Machine-learning estimates, not calculations

* SnO2 (P42/mnm), W atom at an interstitial site carrying total charge +4, rutile: estimated r2SCAN migration barrier 1.55 eV
* wurtzite BeO (P63mc), substitutional S on the O sublattice paired with an Y atom occupying a Be site: ML-estimated HSE06 energy released by the reaction S_O(-2) + Y_Be(-1) → S_O–Y_Be(-3) 1.37 eV